Task: estimate the ML-r²SCAN+U+rVV10 result for Fe(OLi)Cl in P21/c.
Answer: energy difference from the first conduction band to the next with the same spin 0.03 eV